Machine-learning estimates, not calculations

Crystal, Space group, System, Functional, Result
ZrO2, P21/c, "Co migration by the interstitial mechanism, monoclinic, charge 0", estimated r2SCAN, migration barrier 2.05 eV
monoclinic HfO2, P21/c, C on O's site next to Re on Hf's site, estimated HSE06, binding energy (positive if they attract) (Fermi level at mid-gap) 2.13 eV